ML-r2SCAN+rVV10 with HSE06 band edges gives monoclinic As2Se3(010)/monoclinic PbTi3O7(100) a barrier height for holes going from As2Se3 to PbTi3O7 of 0.34 eV.

ML-r2SCAN+rVV10 with HSE06 band edges predicts that cubic perovskite KMgH3(100)/cubic CaTe(100) has a barrier height for holes going from KMgH3 to CaTe of -1.08 eV.

ML-r2SCAN+rVV10 with HSE06 band edges gives Fm-3m Li2S(111) on P63/mmc WSe2(0001) a barrier height for holes going from Li2S to WSe2 of -0.21 eV.

ML-r2SCAN+rVV10 with HSE06 band edges predicts that tetragonal MnF2(110)/tetragonal Ca4Sb2O(001) has a barrier height for holes going from MnF2 to Ca4Sb2O of -2.90 eV.

ML-r2SCAN+rVV10 with HSE06 band edges gives rhombohedral NaHoS2(0001)/rhombohedral RbErO2(0001) (remark: 4f levels left out) a barrier height for holes going from NaHoS2 to RbErO2 of 0.58 eV.

ML-r2SCAN+rVV10 with HSE06 band edges predicts that hexagonal AlN(11-20)/tetragonal Sr3Ti2O7(001) has a barrier height for holes going from AlN to Sr3Ti2O7 of 1.57 eV.

ML-r2SCAN+rVV10 with HSE06 band edges gives rhombohedral Ba2NF(0001)/cubic InP(100) a barrier height for holes going from Ba2NF to InP of 0.59 eV.

ML-r2SCAN+rVV10 with HSE06 band edges gives bixbyite Lu2O3(110)/cubic TbNiSb(110) (remark: 4f levels left out) a barrier height for holes going from Lu2O3 to TbNiSb of -3.71 eV.

ML-r2SCAN+rVV10 with HSE06 band edges gives monoclinic ZrSe3(101)/hexagonal YSF(0001) a barrier height for holes going from ZrSe3 to YSF of 1.50 eV.

ML-r2SCAN+rVV10 with HSE06 band edges gives Cmc21 SrBi2Ta2O9(100) on P21/c HfO2(110), fit 2 a barrier height for holes going from SrBi2Ta2O9 to HfO2 of -0.02 eV.

ML-r2SCAN+rVV10 with HSE06 band edges gives P63mc BeO(0001)B on P43212 ZnP2(001) a barrier height for holes going from BeO to ZnP2 of -3.49 eV.

ML-r2SCAN+rVV10 with HSE06 band edges predicts that cubic Si(111)/cubic SrTiO3(110) has a barrier height for holes going from Si to SrTiO3 of 2.77 eV.

ML-r2SCAN+rVV10 with HSE06 band edges gives monoclinic ScTaO4(11-1)/hexagonal BaAgSb(10-10) a barrier height for holes going from ScTaO4 to BaAgSb of -4.89 eV.

ML-r2SCAN+rVV10 with HSE06 band edges gives Fm-3m RbCl(110) on P21/m TiS3(001) a barrier height for holes going from RbCl to TiS3 of -1.32 eV.

ML-r2SCAN+rVV10 with HSE06 band edges gives P42/nmc ZrO2(100) on Pm-3m Ca3BiN(100) a barrier height for holes going from ZrO2 to Ca3BiN of -4.57 eV.

ML-r2SCAN+rVV10 with HSE06 band edges gives tetragonal ZnGeAs2(100)/orthorhombic perovskite LaCrO3(100) a barrier height for holes going from ZnGeAs2 to LaCrO3 of 2.45 eV.

ML-r2SCAN+rVV10 with HSE06 band edges gives hexagonal AlN(11-20)/chalcopyrite-type ZnSnSb2(101) a barrier height for holes going from AlN to ZnSnSb2 of -2.68 eV.

ML-r2SCAN+rVV10 with HSE06 band edges predicts that bixbyite Lu2O3(110)/cubic RbBr(110) has a barrier height for holes going from Lu2O3 to RbBr of 0.64 eV.

ML-r2SCAN+rVV10 with HSE06 band edges gives orthorhombic BaCu2S2(100)/orthorhombic Ag2SO4(001) a barrier height for holes going from BaCu2S2 to Ag2SO4 of 1.57 eV.

ML-r2SCAN+rVV10 with HSE06 band edges predicts that tetragonal Zr3GeO8(001)/orthorhombic perovskite BaTiO3(100) has a barrier height for holes going from Zr3GeO8 to BaTiO3 of -0.85 eV.

ML-r2SCAN+rVV10 with HSE06 band edges predicts that P63/mmc BN(0001) on Pnma CaSnO3(001) has a barrier height for holes going from BN to CaSnO3 of 1.35 eV.

ML-r2SCAN+rVV10 with HSE06 band edges gives cubic LaN(100)/hexagonal WSe2(0001) a barrier height for holes going from LaN to WSe2 of 0.74 eV.

ML-r2SCAN+rVV10 with HSE06 band edges gives Fm-3m ZrO2(110) on P-3m1 SnS2(0001) a barrier height for holes going from ZrO2 to SnS2 of 0.86 eV.

ML-r2SCAN+rVV10 with HSE06 band edges predicts that I4/mcm Ba3SiO5(001) on I4/mmm Ba2ZrS4(001) has a barrier height for holes going from Ba3SiO5 to Ba2ZrS4 of 0.35 eV.